A fitted model's guesses for materials that may not exist.

| compound | symmetry | theory | phonon-limited resistivity at 300 K [μΩ cm] |
|---|---|---|---|
| Os2ErP2 | I4/mmm | ML-r2SCAN | 25.3 |
| Fe4Ga8Hf3Si6 | P42/mnm | ML-r2SCAN | 102 |
| Sc2La2Ge | C2/c | ML-PBEsol | 230 |
| Nb3NiC | Cmcm | ML-r2SCAN | 70 |
| Pt2NiGa | F-43m | ML-r2SCAN | 14.4 |
| TaPt2B2 | P4/mbm | ML-PBEsol | 31.7 |
| Zr15Co9NiOs2 | Cmc21 | ML-r2SCAN | 103 |
| Pt3BS4 | I-42m | ML-PBEsol | 47 |
| Mn12Ti | P-4m2 | ML-PBEsol | 191 |
| Y6Si2Ge3SbC | Fmmm | ML-r2SCAN | 75 |
| Au2Ca | Imma | ML-r2SCAN | 12.2 |
| Hf2Si3Ni3Ge2As2 | Amm2 | ML-PBEsol | 25.9 |